Estimated by a model fitted to DFT

Formula	Symmetry	Case	Functional	Remark	Result
HfZrO4	Pc	As on Zr's site next to interstitial H, an ordered alloy	ML-HSE06	shallow levels aren't counted	ε(0/-) − Ev 4.49 eV
rutile (TiO2)	-	F-C pair (F_O–C_i)	ML-HSE06	-	pair binding energy (energy released on pairing) for F_O⁰ + C_i⁻ ⇌ (F_O-C_i)⁻ 0.34 eV
ZnO	-	Ga-P pair (Ga_Zn–P_Zn)	estimated HSE06	-	pair binding energy (energy released on pairing) for Ga_Zn⁺ + P_Zn³⁺ ⇌ (Ga_Zn-P_Zn)⁴⁺ -1.29 eV
Si	-	Pd-Ni pair (Pd_Si–Ni_i)	ML-estimated HSE06	-	pair binding energy (energy released on pairing) for p-type limit, EF = Ev 0.36 eV
Ga2O3	C2/m	Se migration by the vacancy mechanism, β-phase, on O's site, paired with a vacancy of O, charge 0	ML-estimated HSE06	-	migration barrier 3.86 eV
Al2O3	R-3c	Cr migration by the interstitial mechanism, corundum, charge +2	surrogate r2SCAN	-	migration barrier 3.77 eV
Ge	-	Cr-Cu pair (Cr_i–Cu_i)	ML-estimated HSE06	-	pair binding energy (energy released on pairing) for Cr_i⁺ + Cu_i⁺ ⇌ (Cr_i-Cu_i)²⁺ 0.08 eV
ZnGaInO4	No. 10	Mg-O pair (Mg_Zn–O_Zn), ordered alloy structure	ML-HSE06	-	pair binding energy (energy released on pairing) for neutral pair from neutral constituents 0.26 eV